Estimates, from a fitted model

Columns: ML-estimated θ_D [K]; ML-estimated formation enthalpy [eV/atom]; ML-estimated volume per atom [Å³]; ML-estimated melting point [K]
HoP4Pd (F-43m, No. 216) | 380, -0.80, 18.19, 1443
LiNi2Sb | 310, -0.39, 12.84, 1343
Sr2CuTe0.3S0.7O6 | 380, -2.29, 12.83, 1507
Sr3TiFeO6 | 450, -2.99, 13.38, 1932
MgAg2GeSe4 | 190, -0.54, 25.2, 1070
Cu2SiNi | 390, -0.23, 11.40, 1200
Pb0.4Sn0.6Se0.3Te0.7 | 190, -0.36, 31.0, 1070
Zr3Co7 | 360, -0.34, 13.77, 1646